Estimates from a network trained on simulations for possibly hypothetical materials (not calculations)

We ran ML-r2SCAN+rVV10 on amorphous Ga13Sb3Te31S53 (remark: a learned potential made the glass) and found that its formation energy is -0.20 eV/atom.
When a-GeSiSeS (atomic ratio Ge:Si:Se:S = 10:41:19:30) is calculated with ML-HSE06 (remark: a learned potential made the glass), the predicted gap without tail states is 2.44 eV.
We ran ML-HSE06 on the (10-110) rhombohedral NiCl2 surface in R-3m (from the bulk band edges) and found that its ionization potential is 8.32 eV.
We ran ML-r2SCAN+rVV10 on the (100) surface of Pb2(HF2)(AsF6)F2 in P-1 (from the bulk band edges) and found that its ionization potential is 8.29 eV.
We ran ML-r2SCAN with HSE06 band edges on a vacant niobium site (Vac_Nb) in triclinic Nb2SO8 in P1 (remark: further charges may be stable) and found that its transition level above valence band (+1/0) is 1.08 eV.
When Pd3B on InP(001) is calculated with ML-r2SCAN with HSE06 band edges (remark: this method failed a lab check), the electron barrier is 0.42 eV.
We ran ML-r2SCAN+rVV10 on the (103) tetragonal In2S5 surface in I4/m (from the bulk band edges) and found that its ionization potential is 6.24 eV.
We ran ML-HSE06 with spin–orbit coupling on Ge/Al0.875In0.125P on a (110) Zn0.6875Cd0.3125Se substrate (remark: this method failed a lab check) and found that its electron barrier from the first layer into the second is 0.16 eV.